Estimates from a network trained on simulations for known or invented materials:

Ba2 Cu3 Ga4 In1 (space group No. 115) by ML-r2SCAN meta-GGA → interband ε2 (1 eV) 29
Mn6 Sc2 Sn4 Y1 (space group No. 191) by ML-r2SCAN meta-GGA → interband ε2 (1 eV) 30
SrNi5Mg2 (space group I4/mmm) by ML-r2SCAN meta-GGA → interband ε2 (1 eV) 37
Al1 Ca1 Sn6 (space group No. 187) by ML-r2SCAN meta-GGA → interband ε2 (1 eV) 74
Se1 Te2 Y3 (space group No. 164) by ML-r2SCAN meta-GGA → interband ε2 (1 eV) 5.4
Ni1 Rh1 Sc1 (space group No. 74) by ML-r2SCAN meta-GGA → interband ε2 (1 eV) 47
Ge1 S2 Sc4 (space group No. 63) by ML-r2SCAN meta-GGA → interband ε2 (1 eV) 21
Au1 Cr6 Y1 (space group No. 123) by ML-r2SCAN meta-GGA → interband ε2 (1 eV) 25